Approximate values from a learned model for possibly hypothetical materials (not first-principles results):

[ML-r²SCAN] Ge1 Mg1 O3 (10-14) surface in R-3, #148, from the bulk band edges: valence band maximum below the vacuum level = 8.35 eV
[ML-r²SCAN] MgAl2ZrN4 in R-3m, (01-15) surface, from the bulk band edges: valence band maximum below the vacuum level = 4.57 eV
[ML-r²SCAN+rVV10] 1L phosphorene in contact with NiTe2: unrelaxed interfacial cleavage energy = 0.34 J m⁻²
[ML-r²SCAN] Pb3Te4 (lead telluride) in R-3m, #166: shear modulus G = 9.2 GPa